Output of a DFT surrogate (not calculations)

With ML-r2SCAN with HSE06 band edges, we obtain for CrP2 on GaN(000-1) (remark: this method failed a lab check) a Schottky barrier Φn of 0.5 eV.